Note: every value here is a machine-learned estimate of the named method's result; none was calculated or measured. Some random noise has been added.

For a defect pair of a substitutional Li impurity at the Ge site and a substitutional Ca impurity at the Ge site in zinc-blende Si0.5Ge0.5 (chemically ordered alloy), the complex binding energy (energy released on pairing) for neutral pair from neutral constituents expected from surrogate HSE is 2.85 eV.
The cumulative binding energy obtained with surrogate HSE for a vacancy decorated with two S and one N on adjacent substitutional sites in diamond cubic elemental silicon (No. 227) (remark: all defects neutral) is 7.8 eV.
Applied to a nickel–silver defect pair (Ni(i)–Ag(i)) in diamond-cubic germanium (Fd-3m), surrogate HSE gives the binding energy of the complex (neutral pair from neutral constituents, > 0 is attractive) as 0.9 eV.
The surrogate HSE number for the binding energy (positive means attraction) for neutral pair from neutral constituents of the Zr–Mo complex (Zr<sub>i</sub>–Mo<sub>i</sub>) in diamond cubic silicon is about 1.1 eV.
If surrogate HSE is used for a pair made of nitrogen at the germanium position and a niobium interstitial in zinc-blende SiGe (F-43m, compositionally ordered alloy), the resulting binding energy (positive if they attract) (between neutral defects) is 2.0 eV.
For the dopant-decorated vacancy ZnC3V in diamond cubic Si (Fd-3m), the total binding energy (fully separated minus clustered, neutral charge states throughout) expected from surrogate HSE is 3.29 eV.
We report the surrogate HSE binding energy (positive if they attract) (between neutral defects) for C on Si's site next to In on Si's site in diamond cubic Si (Fd-3m) as 0.77 eV.
The surrogate HSE trapping energy (energy released when the neutral cluster binds one more neutral interstitial) for one O atom in an interstitial position trapped by the vacancy-centred Bi2V cluster in diamond cubic Si is about 2.1 eV.
What does surrogate HSE give for the association energy for neutral pair from neutral constituents (positive if bound) of a complex of a cobalt interstitial defect and substitutional fluorine (Co_i–F_Si) in Si? 2.0 eV.
This section concerns the complex formed when interstitial Mn joins a vacant site bordered by two C in substitutional positions in diamond-cubic Ge (remark: all defects neutral), whose binding energy of the added interstitial in surrogate HSE is 4.7 eV.
